Machine-learning estimates, not calculations

According to surrogate r2SCAN+rVV10, the tetragonal MoO2 (100)/LaNbO4 (22-1) interface (remark: this method failed a lab check: work of separation) has a work per unit area to separate the interface into two free surfaces of 1.4 J/m2.
According to surrogate r2SCAN+rVV10, Pmc21 AlGaN2(010) [wurtzite (10-10)] on Pnma Ca2Sn(100) has a work per unit area to separate the interface into two free surfaces of 1.7 J/m2.
At the surrogate r2SCAN+rVV10 level, CuPd(110) on TiAl-ended Ti3AlC(111) (antiperovskite structure) (remark: this method has passed no lab check, and failed one on pairs that react) shows a reversible work per unit area to separate the interface into two free surfaces of 4.4 J/m2.
At the surrogate r2SCAN+rVV10 level, Pnma CuSbS2(001) on F-43m BN(100) shows a work per unit area to separate the interface into two free surfaces of 1.1 J/m2.
At the surrogate r2SCAN+rVV10 level, the hexagonal C (0001)/LuN (100) interface (remark: this method failed a lab check: work of separation) shows a work per unit area to separate the interface into two free surfaces of 0.5 J/m2.
At the surrogate r2SCAN+rVV10 level, the NbIr3 (100)/Zr3Te (100) interface shows a work per unit area to separate the interface into two free surfaces of 4.7 J/m2.
According to surrogate r2SCAN+rVV10, NiAl (110)/IrO2 (100) (remark: this method has passed no lab check, and failed one on pairs that react) has a reversible work per unit area to separate the interface into two free surfaces of 3.3 J/m2.
At the surrogate r2SCAN+rVV10 level, the VB2 (10-12)/RbH (110) interface (remark: this method failed a lab check: work of separation) shows a work per unit area to separate the interface into two free surfaces of 1.5 J/m2.
According to surrogate r2SCAN+rVV10, P63/mmc Zr(10-11) on P63/mmc Al5C3N(0001) (remark: this method failed a lab check: work of separation) has a work per unit area to separate the interface into two free surfaces of 2.7 J/m2.
At the surrogate r2SCAN+rVV10 level, the rhombohedral MoS2 (0001)/ZnCN2 (110) interface shows a work per unit area to separate the interface into two free surfaces of 0.3 J/m2.
According to surrogate r2SCAN+rVV10, the Au (110)/ZnCr2O4 (110) interface (remark: this method failed a lab check: work of separation) has a work per unit area to separate the interface into two free surfaces of 1.2 J/m2.
At the surrogate r2SCAN+rVV10 level, the AlNbO4 (001)/cubic CdS (110) interface shows a work per unit area to separate the interface into two free surfaces of 0.5 J/m2.
At the surrogate r2SCAN+rVV10 level, the PtGeSe (010)/Ba2In2O5 (100) interface shows a work per unit area to separate the interface into two free surfaces of 1.5 J/m2.
According to surrogate r2SCAN+rVV10, the Ti2O (01-11)/CdSiAs2 (110) interface (remark: this method failed a lab check: work of separation) has a work per unit area to separate the interface into two free surfaces of 1.9 J/m2.
According to surrogate r2SCAN+rVV10, the CaGa4O7 (100)/Ar (111) interface has a work per unit area to separate the interface into two free surfaces of 0.2 J/m2.
At the surrogate r2SCAN+rVV10 level, the YSb (100)/V (110) interface shows a work per unit area to separate the interface into two free surfaces of 2.6 J/m2.
At the surrogate r2SCAN+rVV10 level, the Nb5Si3 (100)/K2PdCl4 (001) interface (remark: this method failed a lab check: work of separation) shows a work per unit area to separate the interface into two free surfaces of 1.6 J/m2.
At the surrogate r2SCAN+rVV10 level, Pt(001) on Ru-ended RuSi(111) (caesium chloride structure) (remark: this method has passed no lab check, and failed one on pairs that react) shows a reversible work per unit area to separate the interface into two free surfaces of 4 J/m2.
At the surrogate r2SCAN+rVV10 level, the Ca2Ta2O7 (100)/SnO (001) interface shows a work per unit area to separate the interface into two free surfaces of 0.5 J/m2.
According to surrogate r2SCAN+rVV10, the WSi2 (001)/YbIn (110) interface has a work per unit area to separate the interface into two free surfaces of 2.6 J/m2.
At the surrogate r2SCAN+rVV10 level, the Yb (111)/Nb3Te (111) interface shows a work per unit area to separate the interface into two free surfaces of 2.2 J/m2.
At the surrogate r2SCAN+rVV10 level, the YSF (0001)/Ac2O3 (0001) interface shows a work per unit area to separate the interface into two free surfaces of 1.4 J/m2.
According to surrogate r2SCAN+rVV10, R-3m SrSn2As2(0001) on P63/mmc PtSn(10-10) has a work per unit area to separate the interface into two free surfaces of 0.8 J/m2.
According to surrogate r2SCAN+rVV10, the HfSi (210)/Ni (110) interface has a work per unit area to separate the interface into two free surfaces of 4.1 J/m2.